ML estimates for possibly hypothetical materials

ML-r²SCAN+rVV10 shifted to the HSE06 gap run on B19H13ClN2 [P-1] finished: onset of direct absorption at 10 per μm = 4.20 eV
ML-r2SCAN run on AuSc6Se5 [C2/m] finished: elastic constant (C66) = 49.0 GPa
ML-r2SCAN run on Ag4PtPd5 [P4/mmm] finished: cohesive energy = 3.80 eV/atom
ML-r²SCANh run on La2Hf4Te3O16 [P21/m] finished: estimated least direct gap = 3.60 eV
ML-r2SCAN run on Ni2GeS [P21] finished: absorption of a small sphere in water (400 to 700 nm) = 15.2 μm²/μm³
ML-r2SCAN run on Ni3Hg2Se2 [C2/m] finished: interband ε2 (0.5 eV) = 42.3
ML-r²SCAN+U run on Al5Cr3O12 [P21/m] finished: estimated least direct gap = 2.98 eV
ML-r2SCAN run on Mg2Fe2Zn2N [C2] finished: Young's modulus = 149 GPa